Properties predicted by machine learning for real and hypothetical materials (not calculations).

[ML-r²SCAN] MgHf₃Sn₄ (Pmmm, orthorhombic): plasma frequency ω_p = 4.45 eV
[ML-r²SCAN] CaNiPdGa₂ (I4̄m2, tetragonal): plasma frequency ω_p = 5.48 eV
[ML-r²SCAN] Ca₂ZnPt₃Au₆ (P4/mmm, tetragonal): plasma frequency ω_p = 4.55 eV
[ML-r2SCAN, from the Fermi surface] MoPt2Si3 (Pmc21): mean plasma frequency = 3.47 eV
[ML-r²SCAN] Ca₃ZnGa₂ (P4/mmm, tetragonal): plasma frequency ω_p = 5.89 eV
[ML-r²SCAN] Nb₆CuSb (Pm3̄, cubic): plasma frequency ω_p = 3.53 eV
[ML-r²SCAN] Ga5CrCo4 (Cmmm): plasma frequency ω_p = 3.23 eV
[ML-r²SCAN] BaRh₂Sb₂ (I4/mmm, tetragonal): plasma frequency ω_p = 3.92 eV
[ML-r²SCAN] La2AsP (R-3m): plasma frequency ω_p = 0.62 eV
[ML-r²SCAN] LaCr₂P₂ (I4/mmm, tetragonal): plasma frequency ω_p = 2.92 eV
[ML-r²SCAN] Sr₂CuGa₇ (Cmc2₁, orthorhombic): plasma frequency ω_p = 4.26 eV
[ML-r²SCAN] Zr₄InSn₂ (R3m, rhombohedral): plasma frequency ω_p = 2.29 eV
[ML-r²SCAN] Y₂VGa₆ (P3̄m1, trigonal): plasma frequency ω_p = 2.57 eV
[ML-r²SCAN] Ca₃Au₄Si₂ (C2/m, monoclinic): plasma frequency ω_p = 3.84 eV
[ML-r²SCAN] Mg₃₀Al₆Pd₅Rh₄ (P6̄2m, hexagonal): plasma frequency ω_p = 3.76 eV
[ML-r²SCAN] Hf₂CoNi₆ (R32, rhombohedral): plasma frequency ω_p = 2.47 eV
[ML-r²SCAN] YPtSn (P6₃mc, hexagonal): plasma frequency ω_p = 3.76 eV
[ML-r²SCAN] TiNi5Sb (P4/mmm): plasma frequency ω_p = 2.43 eV
[ML-r²SCAN] Ni47Ge16Si (I4/mmm): plasma frequency ω_p = 2.23 eV
[ML-r²SCAN] Pb3Ir3O11 (I23): plasma frequency ω_p = 1.26 eV
[ML-r²SCAN] Sc3PdCu2In3 (P-62m): plasma frequency ω_p = 3.55 eV
[ML-r²SCAN] Cu₁₃P₂ (P1̄, triclinic): plasma frequency ω_p = 4.57 eV
[ML-r²SCAN] Sr₂N (Fd3̄m, cubic): plasma frequency ω_p = 2.10 eV
[ML-r2SCAN+rVV10] Y4RhSeS2 (P2/m): plasma frequency ω_p = 2.97 eV
[ML-r²SCAN] Sc₂TaC₂ (P3m1, trigonal): plasma frequency ω_p = 3.02 eV
[ML-r²SCAN] HoIr₃ (Pm3̄m, cubic): plasma frequency ω_p = 6.06 eV
[ML-r2SCAN+rVV10] Y₄ScPoSe₂ (P2/m, monoclinic): plasma frequency ω_p = 2.45 eV
[ML-r²SCAN] Ni₆P (R3̄m, rhombohedral): plasma frequency ω_p = 3.98 eV
[ML-r²SCAN] Ho₆Al₄Zn₉In₈Pd₃ (P4̄m2, tetragonal): plasma frequency ω_p = 3.65 eV
[ML-r²SCAN] PdCoAu₄ (C2/m, monoclinic): plasma frequency ω_p = 5.04 eV
[ML-r²SCAN] LaMg₄Al₂ (P4₂/mnm, tetragonal): plasma frequency ω_p = 3.43 eV
[ML-r²SCAN] Sr₂La₁₀YCo₂ (R3m, rhombohedral): plasma frequency ω_p = 1.66 eV